Rough figures, taken from calculations and perturbed at random

formula & space group & system & functional & remark & result \\
\hline
m-HfO2 & - & complex of a H_i interstitial and an extra, interstitial O atom & approximate HSE06 & - & complex binding energy for total charge -3 -0.33 eV \\
wurtzite GaN & - & C_N-Mn_Ga complex & approximate HSE06 & - & energy released by the reaction C_N(-1) + Mn_Ga(0) → C_N–Mn_Ga(-1) 0.31 eV \\
diamond cubic Si & Fd-3m & complex of a vacancy on the Si sublattice and S at a site normally held by Si at nearest-neighbour separation & approximate HSE06 & - & complex binding energy for total charge -1 2.54 eV \\
α-quartz SiO2 & - & C_O-Li_i complex & approximate HSE06 & - & energy released by the reaction C_O(-1) + Li_i(+1) → C_O–Li_i(0) 1.27 eV \\
bixbyite Y2O3 & - & nearest-neighbor pair of Ca replacing an Y atom and an Al_Y substitution & approximate HSE06 & - & binding energy (positive if they attract) (between neutral defects) 0.86 eV \\
bulk 2H-WSe2 & - & nearest-neighbor pair of interstitial H and a Ta_W substitution & approximate HSE06 & - & binding energy associated with Ta_W(-1) + H_i(+1) → Ta_W–H_i(0) 0.44 eV \\
C & Fd-3m & interstitial C next to interstitial H & approximate HSE06 & - & binding energy evaluated at mid-gap 4 eV \\
HfZrO4 & Pc & O_i defect and a single Si atom replacing Hf on neighbouring sites, an ordered alloy & approximate HSE06 & - & binding energy (positive if they attract) (Si_Hf(0) + O_i(0) → Si_Hf–O_i(0)) 0.67 eV \\
wurtzite ZnO & - & 1NN complex of an empty Zn lattice site with a single O vacancy & approximate HSE06 & - & binding energy at E_F = the conduction band's bottom 0.98 eV \\
alpha-Al2O3 & - & Y substituting for Al and a vacancy on the O sublattice side by side & approximate HSE06 & - & stabilization energy of the pair in Y_Al(0) + v_O(0) → Y_Al–v_O(0) 0.85 eV \\
hexagonal La2O3 & P-3m1 & Si on La's site next to a vacancy of O & approximate HSE06 & the host may rearrange around Si_La–v_O(-3) & pair binding energy (Si_La(-1) + v_O(-2) → Si_La–v_O(-3)) 1.4 eV \\
zinc-blende GaAs & F-43m & nearest-neighbour configuration of In on the Ga sublattice and In on the Ga sublattice & approximate HSE06 & - & binding energy of the neutral pair -0.29 eV \\
β-Ga2O3 & - & one Li atom in place of a host Ga atom in the first coordination shell of a single S atom replacing O & approximate HSE06 & - & binding energy (positive if they attract) (Li_Ga(0) + S_O(+2) → Li_Ga–S_O(+2)) 4.5 eV \\
germanium & - & P on Ge's site next to Sn on Ge's site & approximate HSE06 & - & binding energy of the pair in charge state +1 0.08 eV \\
sinoite (Si2N2O) & - & B on Si's site next to a vacancy of N & approximate HSE06 & B_Si–v_N can rearrange into a lower defect; v_N can rearrange into a lower defect & complex binding energy, B_Si(-1) + v_N(+1) → B_Si–v_N(0) 3.47 eV \\
alpha-CaF2 & - & O_F-V_F complex & approximate HSE06 & - & binding energy (positive if they attract) (O_F(-1) + v_F(0) → O_F–v_F(-1)) -0.37 eV \\
BN & F-43m & beryllium replacing a boron atom next to a V_B vacancy & approximate HSE06 & Be_B–v_B can rearrange into a lower defect & E_B (neutral) 1.08 eV \\
monoclinic ZrO2 & P21/c & Si in place of one Zr atom beside a Cl_O substitution & approximate HSE06 & - & binding energy for Cl_O(+1) + Si_Zr(0) → Cl_O–Si_Zr(+1) 1.42 eV \\
bixbyite In2O3 & - & Mg_In substitutional defect as a nearest neighbour of F at a site normally held by O & approximate HSE06 & - & complex binding energy, F_O(+1) + Mg_In(0) → F_O–Mg_In(+1) 0.7 eV \\
cubic Sc2O3 & Ia-3 & nearest-neighbor pair of an extra, interstitial hydrogen atom and a V_Sc vacancy & approximate HSE06 & - & binding energy for all-neutral constituents 5.8 eV \\
wurtzite AlN & - & Sc on Al's site next to Sc on Al's site & approximate HSE06 & - & binding energy for Sc_Al(0) + Sc_Al(0) + e⁻ → Sc_Al–Sc_Al(-1) 0.36 eV \\
3C-SiC & - & P at a site normally held by Si as a nearest neighbour of B substituting for Si & approximate HSE06 & - & binding energy (positive if they attract) (B_Si(-1) + P_Si(+1) → B_Si–P_Si(0)) 0.34 eV \\
zinc-blende ZnS & - & V_Zn-V_Zn pair & approximate HSE06 & v_Zn–v_Zn can rearrange into a lower defect & binding energy of the -2 complex 0.67 eV \\
rutile SnO2 & - & Zn at a site normally held by Sn and Zn on the Sn sublattice on neighbouring sites & approximate HSE06 & the host may rearrange around Zn_Sn–Zn_Sn(-1) & binding energy at E_F = mid-gap 1.12 eV \\